Predictions of a model fitted to DFT for materials that may not exist (not calculations)

ML-r²SCAN run on Ta-doped SiO2 glass (18 cation % Ta) (remark: a learned potential made the glass) finished: estimated bandgap energy with band tails included = 4.4 eV
ML-r2SCAN+rVV10 run on Mo2C(111) with a CuAu(101) overlayer (remark: this method failed a lab check) finished: ideal work of separation (W_sep) = 2.9 J m-2